| Compound | Symmetry | System | Functional | Result |
|---|---|---|---|---|
| RbCaBrCl$_{2}$ | P4mm, #99 | - | ML-r²SCAN+rVV10 | hole effective mass m$_{p}$* 3.3 m_e |
| lithium yttrium rhodium oxide LiY$_{4}$RhO$_{8}$ | Cmmm, #65 | - | ML-DFT-r2SCAN | hole effective mass m$_{p}$* 4.5 m_e |
| Np$_{3}$Pa$_{2}$H$_{10}$F$_{15}$ | P6$_{3}$/mmc, #194 | - | ML-r²SCAN+U+rVV10 | hole effective mass m$_{p}$* 26.7 m_e |
| AsTeCl | Pnma, #62 | - | ML-r²SCAN+rVV10 | hole effective mass m$_{p}$* 0.71 m_e |
| Cs2LaNpGe5Se2 | C2/c | - | ML-r²SCAN+rVV10 | hole effective mass m$_{p}$* 2.30 m_e |
| vanadium nickel mercury oxide VNiHg$_{3}$O$_{6}$ | R32, #155 | - | ML-DFT-r2SCAN | hole effective mass m$_{p}$* 3.4 m_e |
| lithium aluminum fluoride Li$_{3}$AlF$_{6}$ | Pm-3n, #223 | - | ML-DFT-r2SCAN | hole effective mass m$_{p}$* 6.4 m_e |
| TlZnAs$_{2}$PF$_{14}$ | P1, #1 | - | ML-r²SCAN+rVV10 | hole effective mass m$_{p}$* 6.2 m_e |
| AgBeAl$_{2}$SnAs$_{3}$S$_{2}$ | C222, #21 | carriers: holes | ML-HSE06 with spin-orbit coupling where it matters, averaged at 300 K, over all directions | average hole effective mass (HSE06) 0.54 m_e |
| PdGaF6 | C2/m | - | ML-r²SCAN+rVV10 | hole effective mass m$_{p}$* 9.9 m_e |
| MgMnScS4 | C2/c | - | ML-DFT-r2SCAN | hole effective mass m$_{p}$* 1.65 m_e |
| strontium aluminum nitride Sr$_{3}$Al$_{2}$N$_{4}$ | Pnma, #62 | - | ML-DFT-r2SCAN | hole effective mass m$_{p}$* 2.98 m_e |